Estimated by a model fitted to DFT

According to estimated HSE06, the 1NN complex of Be substituting for Zn with substitutional Mg on the Ga site in InGaZnO4 [P2/m] (an ordered alloy) (remark: shallow levels aren't counted) has a +1/0 level, VBM-referenced of 0.21 eV. According to ML-estimated HSE06, the Ge_Al-Mg_Al complex in rhombohedral LaAlO3 (remark: shallow levels aren't counted) has a location of ε(+2/+1) above the valence band edge of 0.1 eV. According to surrogate HSE06, beryllium at a molybdenum site paired with a N_S substitution in 2H-MoS2 [P63/mmc] (remark: shallow levels aren't counted) has a 0/-1 charge-state transition energy above the VBM of 0.17 eV. At the ML-estimated HSE06 level, a complex of C in place of one O atom and an O_i interstitial in α-quartz SiO2 (remark: shallow levels aren't counted) shows a thermodynamic charge transition level (-2/-4) from the valence band of 7.21 eV. According to ML-estimated HSE06, In on Ga's site next to interstitial Cl in wurtzite GaN [P63mc] (remark: shallow levels aren't counted) has a location of ε(+1/0) above the valence band edge of 2.3 eV. At the ML-predicted HSE06 level, Ag replacing a Hf atom paired with In replacing a Hf atom in monoclinic HfO2 [P21/c] (remark: shallow levels aren't counted) shows a ε(+1/0) − E_V of 0.35 eV. At the estimated HSE06 level, the Mo_Sn-S_O pair in rutile SnO2 (remark: shallow levels aren't counted) shows a transition level above valence band (+8/+6) of 0.18 eV. At the ML-predicted HSE06 level, beryllium incorporated on the silicon sublattice adjacent to vanadium incorporated on the silicon sublattice in 4H-SiC (remark: shallow levels aren't counted) shows a (0/-1) level relative to the valence band maximum of 0.65 eV.